Formula  Space group  Functional  Direct-transition absorption coefficient α(589 nm) [per μm]
NaCs(BH4)2  R-3m, rhombohedral  ML-r2SCAN shifted to the HSE06 gap + spin-orbit coupling  0.0
Sr2YUO6  P21/c  ML-r2SCAN+U shifted to the HSE06 gap  0.0